None of the values below was calculated or measured; each is a machine-learned estimate of what the named method would yield. Some random noise has been added.

In the case of Na substituting for B immediately neighbouring substitutional Al on the B site in BAs (F-43m), the defect binding energy (pair and separate parts all uncharged, positive means bound) from surrogate HSE06 is 0.6 eV.
For the centre in zinc-blende GaP resulting from the capture of interstitial Co by a single Ga vacancy, the defect binding energy (pair and separate parts all uncharged, positive means bound) expected from surrogate HSE06 is 5.1 eV.
System: Cr substituting for Hf paired with the V_Zr defect at nearest-neighbour distance in Hf0.5Zr0.5O2 in hafnia's polar orthorhombic form, with Hf and Zr in alternate (001) planes; functional: surrogate HSE06; pair binding strength (energy by which the neutral pair lies below its separate neutral constituents): 2.21 eV.
For a system consisting of fluorite CeO2 containing a vacancy on the O sublattice and interstitial W as nearest neighbours (remark: all defects neutral), the surrogate HSE06 defect-defect binding energy is 0.7 eV.
If you need the pair binding strength (energy by which the neutral pair lies below its separate neutral constituents) for a single B atom replacing Al adjacent to the V_Al defect in θ-Al2O3, surrogate HSE06 gives 1.21 eV.
Within the surrogate HSE06 approximation, the binding energy (separated minus paired, all defects neutral) for the nearest-neighbour pair of one Al atom adsorbed on the sheet and an added F atom on top of the layer in monolayer WSe2 takes the value about 4.2 eV.
At the surrogate HSE06 level, the pair binding energy (energy of the isolated neutral defects minus that of the neutral pair) for F on the Sb sublattice and a single Zr atom replacing Ga on neighbouring sites in zinc-blende GaSb is 2.1 eV.
For reference, the surrogate HSE06 neutral complex binding energy for interstitial vanadium next to one Sn atom in place of a host Zr atom in ZrO2 is about 1.05 eV.
The pair binding energy (neutral charge states, negative if unbound) that surrogate HSE06 assigns to the nearest-neighbour configuration of one N atom in an interstitial position and Nb on the Si sublattice in SiC (F-43m) is about 2.6 eV.
Method: surrogate HSE06; property: pair binding energy (neutral charge states, negative if unbound); structure: CdTe (F-43m) with a single Ca atom replacing Cd sitting right next to Sb substituting for Te; value: 0.5 eV.
The surrogate HSE06 binding energy (drop in energy from two distant neutral defects to one neutral pair) for SiC (P63mc) containing Bi substituting for C and interstitial Ta as nearest neighbours is 0.4 eV.
Surrogate HSE06 | one Mg atom in place of a host Sc atom and Nb substituting for Sc side by side in bixbyite Sc2O3 | binding energy (drop in energy from two distant neutral defects to one neutral pair) | about 4.89 eV
For a system consisting of interstitial W as a nearest neighbour of As at a site normally held by O in Ga2O3, the surrogate HSE06 binding energy (neutral pair relative to its separate neutral parts, positive if bound) is about 2.68 eV.
